ML estimates for known or invented materials (not simulated directly)

## cubic ordered AlSb<sub>0.125</sub>As<sub>0.875</sub>(110) surface (F-43m), from the bulk band edges
ML-r²SCAN+rVV10 results
ionization energy: 5.45 eV

## tetragonal Mg1 Rh5 Zr4 (P4/mmm)
ML-r²SCAN results
shear modulus: 30.6 GPa

## monoclinic Ba7 Be7 Co1 Mn2 Si10 (Pm)
ML-r²SCAN results
bulk modulus: 54 GPa

## hexagonal Ca5 F1 O12 V3 (P6<sub>3</sub>/m), vacancy on the O sublattice (v<sub>O</sub>)
ML-HSE06 results
remark: further charges may be stable
transition level above valence band (+1/0): 4.39 eV

## monoclinic Bi3 Ge3 Mg1 S7 Te9 Y3 (P2<sub>1</sub>)
ML-r²SCAN results
shear modulus: 15.1 GPa

## (PO)(BF4) (Pnma), (210) surface
ML-r²SCAN+rVV10 results
surface energy: 0.12 J/m²

## Y<sub>5</sub>Ge<sub>3</sub> deposited on ZnS(001)
ML-r²SCAN results
interface energy: -1.40 J/m²

## AcFeWO6 (Fm-3m)
ML-HSE06 results
predicted band gap: 3.35 eV

## Cr(110) on Li-ended LiAlO2(101) (γ-LiAlO2 structure)
ML-r²SCAN+rVV10 results
remark: this method failed a lab check
work of separation: 1.02 J/m²

## TiO<sub>2</sub>(101) (I4<sub>1</sub>/amd)/TiO<sub>2</sub>(100) (P4<sub>2</sub>/mnm) heterojunction
ML-r²SCAN+rVV10 with HSE06 band edges results
valence offset (film less substrate): -0.34 eV

## YSi<sub>2</sub>(10-10) (P6/mmm) deposited on ScAlN<sub>2</sub>(010) (Pmc2<sub>1</sub>) [wurtzite (10-10)]
ML-r²SCAN+rVV10 results
remark: this method failed a lab check
work of separation: 1.96 J/m²

## orthorhombic Ba1 Se3 V1 (Cmc2<sub>1</sub>), neutral vacancy on the vanadium sublattice (v<sub>V</sub>), V-rich
ML-r²SCAN results
formation energy: 3.42 eV